Properties predicted by machine learning:

Calculations on Sn vacancy in SnSe2 (space group R3m) with ML-DFT-HSE06 (remark: further charges may be stable) yield an E(−1/0) - E_VBM of 0.99 eV.
With ML-DFT-HSE06, we obtain for In6CoRu9F27 (space group I-4) an electronic part of the relative permittivity (εel) of 4.22.
With ML-DFT-HSE06, we obtain for Nb₂Gd₄Na₂K₂O₁₃ (space group C2/c, #15) an estimated band gap Eg of 5.20 eV.
Calculations on NiSr on amorphous ZrO2 with ML-DFT-r2SCAN (remark: a learned potential made the glass; this method failed a lab check) yield a WF_eff of 3.57 eV.